FeAu2AlS4 (space group P-3m1) | ML-DFT-r2SCAN | mean electron effective mass: 2.1 m_e
FePd2AuN (space group P-1) | ML-DFT-HSE06 | estimated band gap: 0.0 eV
amorphous Ta65Y22Sc13 oxynitride with 38% N | ML-DFT-HSE06 (remark: a learned potential made the glass) | estimated gap with tail states: 3.4 eV
BaSrBWO6 (space group P-1) | ML-DFT-r2SCAN | formation energy: -2.8 eV/atom
Ta4InGaC2 (space group P-6m2) | ML-DFT-r2SCAN | formation energy: -0.5 eV/atom
trigonal VThYO6 (space group P312) | ML-DFT-r2SCAN | mean lattice thermal conductivity with one isotope of each element at 300 K by the Boltzmann equation in r2SCAN: 2.8 W/(m K)
Ca3Ge2O7 (space group Cmc21), at 300 K | ML-DFT-r2SCAN | isotopically pure lattice thermal conductivity: 5 W/(m K)
In0.1875Ga0.8125As0.3125Sb0.6875/In0.0625Al0.6875Ga0.25As0.5625Sb0.4375 on InP(001) | ML-HSE06 + spin-orbit coupling (remark: this method failed a lab check) | hole barrier from the first layer into the second: 0.6 eV
rhombohedral HfBaS3 (space group R-3c) | ML-r2SCAN+rVV10 (remark: without LO-TO splitting) | highest zone-center phonon frequency: 438 cm-1
trigonal RhPtCaO6 (space group P-31c) | ML-DFT-r2SCAN | plasma frequency: 0.9 eV
trigonal Ta2ScC2 (space group P-3m1) | ML-DFT-r2SCAN | formation energy: -0.7 eV/atom
W3Tc on amorphous Al2O3 | ML-DFT-r2SCAN (remark: a learned potential made the glass) | unrelaxed work of separation: 2.4 J/m²
Re(0001) on Li3PO4(110) (lithiophosphate structure) | ML-r2SCAN+rVV10 with HSE06 band edges | electron barrier: 4.5 eV
VP/AlGaAs2 (001) | ML-DFT-r2SCAN | interface energy: 1.5 J/m²
amorphous Sc66Sn19Mg15 oxide | ML-r2SCAN+rVV10 (remark: a learned potential made the glass) | formation energy: -3.2 eV/atom
orthorhombic CdBa4S2 (space group Cmcm) | ML-DFT-PBEsol | bulk modulus: 26 GPa